Q: What does ML-r²SCAN+rVV10 give for Ti6N (space group P-31m)?
A: The heat of formation is -0.64 eV/atom.

Task: estimate the ML-r²SCAN result for orthorhombic Ca3MnGe3N7 (space group Cmcm, No. 63) (remark: without LO-TO splitting).
Answer: top zone-centre optical mode 864 cm^-1

Q: What does ML-r²SCANh give for Al6Zn15In4S30 (space group I4mm)?
A: The ε_s is 8.1.

Q: What does ML-r²SCAN with HSE06 band edges give for interstitial O in K2Sn2O3 (space group R32) (remark: further charges may be stable)?
A: The E(0/-) - E_VBM is 0.90 eV.

Q: What does ML-r²SCAN give for tetragonal BeGa2SiN4 (space group I-4, No. 82)?
A: The high-frequency dielectric constant is 4.86.

Task: estimate the ML-HSE result for the triclinic BeS2O6F2(01-1) surface (space group P1, No. 1) (from the bulk band edges).
Answer: ionization potential 10.40 eV

Task: estimate the ML-r²SCAN result for tetragonal LiCrSb4O8 (space group P-4b2, No. 117).
Answer: bulk modulus K 50.2 GPa

Task: estimate the ML-r²SCAN result for V_Si^× in olivine-type Ca2SiS4 (Si-rich).
Answer: E_form 5.48 eV